Calculated results with some random noise added

1. boron nitride (BN) (space group F-43m), carbon dopant on a nitrogen site next to a magnesium dopant on a boron site: approximate HSE06 (-1/0) defect level above the top of the valence band 1.75 eV
2. alpha-alumina, germanium dopant on an aluminum site next to a nitrogen dopant on an oxygen site: approximate HSE06 (0/+1) defect level above the top of the valence band 1.84 eV
3. monoclinic hafnium oxide (space group P2_1/c), scandium dopant on a hafnium site next to a tantalum dopant on a hafnium site: approximate HSE06 (-1/0) defect level above the top of the valence band 4.74 eV
4. alpha-gallium nitride, germanium dopant on a gallium site next to a nitrogen monovacancy: approximate HSE06 (+1/+2) defect level above the top of the valence band 1.97 eV
5. tetragonal tin monoxide, gallium dopant on a tin site next to a gallium dopant on a tin site: approximate HSE06 (-2/0) defect level above the top of the valence band 0.53 eV
6. zinc-blende GaAs (space group F-43m), Zn on Ga's site next to Zn on Ga's site: approximate HSE06 (-2/-1) defect level above the top of the valence band 0.11 eV
7. cubic diamond (carbon), substitutional beryllium atom next to a carbon vacancy: approximate HSE06 (0/+1) defect level above the top of the valence band -0.19 eV
8. cubic indium oxide, germanium dopant on an indium site next to a zinc dopant on an indium site: approximate HSE06 (0/+1) defect level above the top of the valence band 1.16 eV
9. HZO (HfZrO4) (space group Pc), fluorine dopant on an oxygen site next to a magnesium dopant on a hafnium site, ordered arrangement of the alloy atoms: approximate HSE06 (remark: the host may rearrange around F_O–Mg_Hf(+1)) (-1/+1) defect level above the top of the valence band 0.9 eV
10. 2H-MoS2 (space group P63/mmc), N on S's site next to Ta on Mo's site: approximate HSE06 (-1/0) defect level above the top of the valence band 0.23 eV
11. MgO (space group Fm-3m), B on Mg's site next to a vacancy of O: approximate HSE06 (remark: B_Mg–v_O can rearrange into a lower defect) (0/+1) defect level above the top of the valence band 5.46 eV
12. 4H-silicon carbide (space group P6_3mc), phosphorus dopant on a silicon site next to a carbon monovacancy: approximate HSE06 (+1/+2) defect level above the top of the valence band 0.32 eV